These calculated values have been blurred a little, so none is exact.

The approximate HSE06+SOC result for the VBM of In0.4375Ga0.5625P relative to GaAs of the InxGa1−xP (x = 0.4375)/GaAs heterojunction (substrate: AlAs0.625P0.375(001)) is about -0.61 eV.
Entry for the Si0.5Ge0.5/Si(110) heterojunction with Pb on an interfacial Ge or Si site (1.19×10¹⁴/cm²) (remark: the alloy is an ordered stand-in): approximate r2SCAN energy change on moving the impurity from the main interface site to a substitutional site in the second atomic layer of Si = -0.01 eV.
Q: What is the approximate HSE06 binding energy (neutral pair from neutral constituents, energy released on pairing) for the P-Si pair (P_Si–Si_Hf) in tetragonal hafnium silicate (I41/amd, No. 141)? A: 2.84 eV.
Evaluating the work of separation with slabs frozen at the interface geometry for an AlCr gate electrode on a-Al2O3 (remark: a learned potential made the glass) with approximate r2SCAN gives about 1.82 J m-2.
